Machine-learning estimates (not calculations)

Calculations on ZnNi3B2 (space group Cccm) with ML-DFT-r2SCAN yield a ρ(300 K) of 22.9 μΩ-cm. With ML-r2SCAN+rVV10 with HSE06 band edges, we obtain for the arsenene monolayer/Cu(111) interface (remark: this method failed a lab check) a Schottky barrier Φn of 0.65 eV. With ML-r2SCAN+rVV10, we obtain for the tetragonal ZrSiS(001)/cubic LaAlO3(110) interface (remark: this method failed a lab check) a work of separation W_sep of 0.62 J m-2. Calculations on the point defect Nb_Y in YNb3S6 (space group P6_3/mcm, No. 193) (at the allowed chemical potentials that minimize its formation energy) with ML-r2SCAN with HSE06 band edges (remark: further charges may be stable) yield a formation energy (EF = Eg/2) of 1.11 eV. Calculations on the In0.625Ga0.375As/In0.75Ga0.25P heterojunction grown on GaAs(001) with ML-HSE06 + spin-orbit coupling (remark: this method failed a lab check) yield a valence band offset of the first layer with respect to the second layer of 0.60 eV. With ML-r2SCAN, from the Fermi surface, we obtain for Ca2In5Sn6GeAu2 (space group I4/mmm) a direction-averaged plasma frequency of 4.53 eV. With ML-r2SCAN+rVV10 with HSE06 band edges, we obtain for rock-salt KF(100) covered by tetragonal RbN3(001) a valence band offset of the film with respect to the substrate of 1.97 eV. Calculations on vanadium vacancy migration in V9Co2Ni (space group I4/m, No. 87) (path: the easiest) with ML-r2SCAN on a learned potential's paths yield a migration energy barrier of 0.55 eV.